Rough figures, taken from calculations and perturbed at random

{"compound": "GeO2", "space_group": "P42/mnm", "system": "substitutional Cl on the O sublattice diffusing with a O vacancy carrying total charge +1, rutile", "method": "approximate r2SCAN", "migration barrier (in all three dimensions) [eV]": 4.67}
{"compound": "In2O3", "space_group": "Ia-3", "system": "interstitially diffusing Sb carrying total charge +5, bixbyite", "method": "approximate r2SCAN", "remark": "In r2SCAN a form with the displaced host atom further from the guest, or the host further rearranged, lies up to 1.4 eV below the lowest compact form", "long-range migration barrier (in all three dimensions) [eV]": 2.02}
{"compound": "β-Si3N4", "system": "mobile interstitial Fe in charge state +1, unpaired electrons: 3", "method": "approximate r2SCAN", "diffusion barrier (along [0 0 1]) [eV]": 0.53}